Properties predicted by machine learning for real and hypothetical materials (not calculations)

ML-r2SCAN run on Ga₇AuCs₂ [R-3m], (0001) facet finished: E_vac − EF = 1.7 eV
ML-HSE06 + spin-orbit coupling run on In₀.₁₈₇₅Al₀.₇₅Ga₀.₀₆₂₅As/germanium interface, pseudomorphic on GaAs(001) (remark: this method failed a lab check) finished: VBO (first layer relative to the second layer) = -1.0 eV
ML-r2SCAN+rVV10 run on yttrium orthovanadate (100) (I4₁/amd)/titanium (0001) (P6₃/mmc) (remark: this method failed a lab check) finished: ideal work of separation = 3.0 J m⁻²
ML-r2SCAN run on GdGaIn [P-62m] finished: bulk resistivity at room temperature = 53 μΩ-cm
ML-r2SCAN run on CaMg2Ag3 [P4/mmm] finished: estimated electronic band gap = 0.0 eV
ML-r2SCAN run on IrMnV₂ [F-43m], (111) facet finished: surface formation energy = 2.6 J m⁻²
ML-r2SCAN+D3 run on amorphous Ge₀.₃₈Te₀.₂₇S₀.₂₅Ga₀.₁ (remark: a learned potential made the glass) finished: formation energy E_f = -0.1 eV atom⁻¹
ML-r2SCAN with HSE06's shift run on amorphous Se₀.₃₄Te₀.₃S₀.₂₁As₀.₁₅ (remark: a learned potential made the glass; this method failed a lab check) finished: estimated Tauc gap = 1.0 eV
ML-r2SCAN with HSE06 band edges run on PdBe₂Se₃ [P4₂/mmc], point defect V_Se (remark: further charges may be stable) finished: (0/1−) CTL above the VBM = 1.5 eV
ML-r2SCAN run on amorphous SiO2/HfO2 with an oxide layer of Ce, at 10.9×10¹⁴ cations/cm² (remark: a learned potential made the glass; this method failed a lab check; the HfO2 is largely crystalline) finished: Vth shift = -0.49 V
ML-HSE06 run on amorphous Al₀.₈Y₀.₁₅Si₀.₀₅Ox (remark: a learned potential made the glass) finished: estimated E_gap (incl. tail states) = 5.3 eV
an ML model of a dielectric-dependent hybrid + spin-orbit coupling run on PbHf0.75Sn0.25O3/KTa0.75Sb0.25O3 on LaScO3(001) (remark: this method failed a lab check) finished: VBO (first layer relative to the second layer) = 0.9 eV
ML-r2SCAN+rVV10 run on amorphous S₀.₃Te₀.₃Ge₀.₂₄In₀.₁₆ (remark: a learned potential made the glass) finished: elastic modulus = 28 GPa
ML-r2SCAN+rVV10 with HSE06 band edges run on ML tungsten diselenide/Ti₂CCl₂ (remark: this method failed a lab check) finished: n-type Schottky barrier height = 1.2 eV
ML-HSE06 + spin-orbit coupling run on gallium arsenide/AlP₀.₉₃₇₅As₀.₀₆₂₅ interface, pseudomorphic on In₀.₂₅Al₀.₇₅P(001) (remark: this method failed a lab check) finished: CBO (second layer relative to the first layer) = -0.4 eV
ML-r2SCAN run on AlIn₂Ag₃Se₆ [I-4], point defect V_Se⁰, under selenium-rich conditions finished: E_form = 2.2 eV
ML-r2SCAN run on Na3Ca4InP11 [P-4] (remark: without LO-TO splitting) finished: highest-frequency Γ mode without LO–TO splitting = 446 cm⁻¹
an ML model of a dielectric-dependent hybrid + spin-orbit coupling run on strontium stannate/SrSn₀.₇₅Zr₀.₂₅O₃ interface, pseudomorphic on KTa₀.₂₅Nb₀.₇₅O₃(001) (remark: this method failed a lab check) finished: VBO (first layer relative to the second layer) = 0.0 eV
ML-r2SCAN+rVV10 run on amorphous Sn53Ga24Cu23 oxide (remark: a learned potential made the glass) finished: density = 6.2 g/cm³
ML-r2SCAN+rVV10 run on Co₂BPSe₆ [R3] finished: bulk modulus K = 51 GPa
ML-r2SCAN run on amorphous La₀.₄₄Si₀.₃Al₀.₂₆Ox (remark: a learned potential made the glass) finished: estimated E_gap (incl. tail states) = 4.4 eV
ML-r2SCAN run on Ru₃Mn₅ [P6₃/mcm] finished: mean linear CTE at 300 K = 11 10⁻⁶/K
ML-r2SCAN+rVV10 run on AuAgSiSe₃ [P2₁/c], Ag/Au site exchange, charge: 0 finished: defect formation energy E_form of a closely spaced antisite pair = 0.2 eV
ML-PBEsol run on AlGa₂ScCa₄O₁₀ [P2₁/c], (010) facet finished: ionization potential (IP) = 6.0 eV
ML-r2SCAN+rVV10 with HSE06 band edges run on praseodymium nitride (100) (Fm-3m)/Ca₃PN (110) (Pm-3m) heterostructure (remark: 4f levels left out) finished: VBO (film relative to the substrate) = -0.6 eV
ML-r2SCAN+rVV10 with HSE06 band edges run on antimony (0001)/lanthanum scandate (010) stack finished: n-type Schottky barrier height = 2.9 eV
ML-r2SCAN run on WTa₃SiB₄ [Pmmn], point defect V_Ta⁰, under tantalum-rich conditions finished: E_form = 1.9 eV
ML-r2SCAN with HSE06's shift run on amorphous Ba65Ta35 oxide (remark: a learned potential made the glass; this method failed a lab check) finished: estimated Tauc gap = 5.0 eV
ML-r2SCAN+rVV10 with HSE06 band edges run on monolayer h-BN on TiSe2 (remark: this method failed a lab check) finished: n-type Schottky barrier height = 4.0 eV
ML-HSE06 run on PdSr₃Ba [Pmn2₁] finished: estimated electronic band gap = 0.0 eV
ML-r2SCAN run on AuAsTe [Pnma], (100) facet finished: E_vac − EF = 4.6 eV
ML-r2SCAN+rVV10 run on C₉H₇NO₄Mg [C2/c] finished: shear modulus μ = 12 GPa